Estimates, from a fitted model

For each compound: ML-estimated band gap [electron volts]; ML-estimated Debye temperature Θ_D [kelvin]
Sn0.47Ge0.53Te | 0.41 170
Ga0.8In0.2P | 2.24 410
RbSb(SO4)2 | 4.62 250
HI0.9Cl0.1 | 4.56 110
Li3La2EuO6 | 3.45 400
CsCuTe6 [P-1] | 0.66 130
Li0.5Zn0.5Ge1.87Ga0.13N3 | 3.42 590
Cs4H30Se2O23 | 5.58 240
Mg0.1Mn1.9Te3O8 | 3.25 270
NbLiMo2O7 | 1.38 510
K2In2GeSe6 | 2.30 160
Tb0.26Sb1.74Te3 [R-3m] | 0.30 170
K4SiSe4 | 2.86 170
BaSrSe2O8 | 4.99 320
BaCs2MnSe4 | 1.41 140
Gd4Ti0.6Si0.4Se4O4 | 0.86 280
BaInCuS3 | 2.24 260
K2PdI4 | 1.32 120
La0.46Sb1.54Se2.9Te0.1 | 0.78 190
BaTm2SiB6O15 | 6.84 520
Gd0.98Eu0.01Tb0.01Al0.9Ga0.1O3 [Pnma] | 6.91 580
Na2HgTe2 | 1.35 130
LaAu(SbO4)2 | 2.58 330
NbO0.89C0.1N0.9 | 1.91 580